Learned estimates of DFT results

When Co3O3(AsO4) in R3m is calculated with ML-r²SCAN+U, the bulk modulus is 155 GPa.
We ran ML-r²SCAN on SrRuPb in C2/m and found that its plasma frequency is 2.65 eV.